Machine-learning estimates, not calculations

1. tetragonal Na3PaF8 (110) on an orthorhombic MoO3 (100) substrate: ML-estimated r2SCAN+rVV10 W_sep 0.24 J/m^2
2. I-4 Cu2ZnSnS4(100) on Pnma GeS(001): ML-estimated r2SCAN+rVV10 W_sep 0.58 J/m^2
3. cubic TaN (100) on a cubic ZrC (100) substrate: ML-estimated r2SCAN+rVV10 W_sep 1.96 J/m^2
4. hexagonal Nb3Te4 (10-10) on a cubic Ag2O (100) substrate: ML-estimated r2SCAN+rVV10 (remark: this method failed a lab check: work of separation) W_sep 2.25 J/m^2
5. cubic Sc3InN (110) on a cubic HoHg (111) substrate: ML-estimated r2SCAN+rVV10 W_sep 2.34 J/m^2
6. cubic Fe3Al (110) on a cubic Mg2Sn (110) substrate: ML-estimated r2SCAN+rVV10 (remark: this method failed a lab check: work of separation) W_sep 1.89 J/m^2
7. hexagonal VB2 (10-12) on a tetragonal FeGa3 (001) substrate: ML-estimated r2SCAN+rVV10 (remark: this method failed a lab check: work of separation) W_sep 3.51 J/m^2
8. hexagonal Tm (0001) on a cubic RhSi (110) substrate: ML-estimated r2SCAN+rVV10 W_sep 3.72 J/m^2
9. orthorhombic BaPd (010) on a cubic GaP (110) substrate: ML-estimated r2SCAN+rVV10 (remark: this method failed a lab check: work of separation) W_sep 0.93 J/m^2
10. cubic FeCo (110) on a tetragonal TaMoN (001) substrate: ML-estimated r2SCAN+rVV10 W_sep 2.41 J/m^2
11. cubic YMg (110) on a cubic Pt (111) substrate: ML-estimated r2SCAN+rVV10 W_sep 4.46 J/m^2
12. tetragonal NbAs (001) on a cubic TiIr3 (100) substrate: ML-estimated r2SCAN+rVV10 W_sep 5.49 J/m^2
13. tetragonal In (110) on a tetragonal TiGa3 (101) substrate: ML-estimated r2SCAN+rVV10 W_sep 1.83 J/m^2
14. NiAl (110) bonded to TeO2 (101): ML-estimated r2SCAN+rVV10 (remark: this method failed a lab check: a work of adhesion's change between two substrates) W_sep 0.88 J/m^2
15. cubic Cs (100) on a cubic SrSe (100) substrate: ML-estimated r2SCAN+rVV10 (remark: this method failed a lab check: work of separation) W_sep 0.24 J/m^2
16. Cu(001) on TaN(11−20) (ε-TaN structure): ML-estimated r2SCAN+rVV10 (remark: this method has passed no lab check, and failed one on pairs that react) W_sep 2.12 J/m^2